Machine-learning estimates, not calculations

Crystal & Symmetry & System & Theory & Remark & Result \\
\hline
Ge & Fd-3m & Hf migration by the interstitial mechanism, diamond-cubic, charge +4 & surrogate HSE06 hybrid DFT & - & migration barrier 1.49 eV \\
2H-WSe$_{2}$ & - & zirconium dopant on a tungsten site neighboring a germanium dopant on a tungsten site (Zr$_\text{W}$–Ge$_\text{W}$) & estimated HSE06 hybrid DFT & - & binding energy E$_{b}$ (positive if bound) for (Ge$_\text{W}$–Zr$_\text{W}$)$^{×}$ from Ge$_\text{W}^{×}$ + Zr$_\text{W}^{×}$ 0.12 eV \\
zinc-blende CdTe & F-43m, #216 & interstitial lanthanum diffusion, charge state +3 & surrogate HSE06 hybrid DFT & - & migration barrier 1.07 eV \\
alpha-GaN & - & lithium in an interstitial position neighboring hydrogen in an interstitial position (Li$_\text{i}$–H$_\text{i}$) & ML-HSE06 hybrid DFT & - & binding energy E$_{b}$ (positive if bound) for E$_{F}$ at the VBM -0.23 eV \\
beta-Si$_{3}$N$_{4}$ & P6$_{3}$/m, #176 & tellurium dopant on a nitrogen site neighboring a lanthanum dopant on a silicon site (Te$_\text{N}$–La$_\text{Si}$) & surrogate HSE06 hybrid DFT & shallow levels aren't counted & (0/2-) CTL above the VBM 5.12 eV \\
rhombohedral perovskite LaAlO$_{3}$ & - & titanium dopant on an aluminum site neighboring a strontium dopant on a lanthanum site (Ti$_\text{Al}$–Sr$_\text{La}$) & ML-predicted HSE06 hybrid DFT & shallow levels aren't counted & (0/-) CTL above the VBM 4.19 eV \\
TiO2 & I41/amd & Si migration by the interstitial mechanism, anatase, charge 0 & surrogate r2SCAN meta-GGA & - & migration barrier 1.26 eV \\
monoclinic ZrO$_{2}$ & - & zinc dopant on a zirconium site neighboring a scandium dopant on a zirconium site (Zn$_\text{Zr}$–Sc$_\text{Zr}$) & surrogate HSE06 hybrid DFT & shallow levels aren't counted & (-/3-) CTL above the VBM 1.59 eV \\